Compound; Space group; Method; Birefringence Δn
O9Rb2Si3Zr; Immm, orthorhombic; ML-HSE; 0.027
BaLi2SnS4; P3121; ML-r²SCAN; 0.019
BaMnS3Sr; Pnma, orthorhombic; ML-HSE; 0.026
Ac2O6ScY; R3, rhombohedral; ML-HSE; 0.042
Nb2O9Ti2; P4/n, tetragonal; ML-r²SCAN+U and PBEsol+U; 0.158
RhAlIn4Se8; P63cm; ML-r²SCAN and HSE06; 0.066
MnV3(SbO4)6; P1; ML-r²SCAN+U and HSE06; 0.119
Ag2LuS2Se2Y; P-1, triclinic; ML-HSE; 0.136